# Output of a DFT surrogate for real and hypothetical materials (not calculations)

Within ML-HSE06, SrCaCu2O4 in Amm2 is found to have a predicted direct gap Eg^dir of 3.27 eV.
Within ML-r2SCAN, ScCuAl2 in #63 is found to have an energy of the lowest non-ferromagnetic order relative to the ferromagnetic state of 2 meV per magnetic atom.
Cd3SnO4 in #205 was studied in ML-r2SCAN, where its cohesion energy equals 3.39 eV atom⁻¹.
Y12AlNiTe4S6 in #12 was studied in ML-r2SCAN (remark: probably metallic, and in good metals electrons carry most of the heat), where its amorphous limit of the lattice thermal conductivity equals 0.723 W/mK.
Within ML-r2SCAN, a V_{Zr}⁰ center in Hf4ZrGaCo2 in #189 (Zr-rich limit) is found to have a defect formation energy without geometry optimisation of 3.15 eV.
Cu3NbTe2S2 in #35 was studied in ML-r2SCAN, where its predicted band gap volume deformation potential equals 1.28 eV.
Within ML-r2SCAN, Sr2Ca4AlGa2Ir3 in #8 is found to have a DOS at EF with SOC of 0.584 per eV per atom.
Within ML-r²SCAN+U, FeP4O7 in #11 is found to have a largest phonon band gap of 104 cm⁻¹.
ZnAs2Se4 in #166 was studied in ML-r²SCAN and r²SCAN+rVV10, where its optical polarizability equals 31.3 Å³ per formula unit.
Within ML-r²SCAN + spin-orbit coupling, AlNiPS4 in #140 is found to have a valence-band linear Rashba/Dresselhaus spin-splitting coefficient of 0.0000 eV Å.
Na2Sn(SeO4)2 in #166 was studied in ML-r2SCAN, where its predicted min. direct gap (incl. SOC) equals 3.80 eV.
RbTi2(PO4)3 in P213 was studied in ML-r²SCAN shifted to the HSE06 gap, where its predicted absorption threshold measured from the band-gap energy equals 0.040 eV.